Surrogate-model predictions

| formula | theory | remark | work of separation (WoS) [J m-2] |
|---|---|---|---|
| film of ZrRh3(111) [Pm-3m] on CuCl(110) [F-43m] | ML-estimated r2SCAN+rVV10 | this method failed a lab check: work of separation | 1.65 |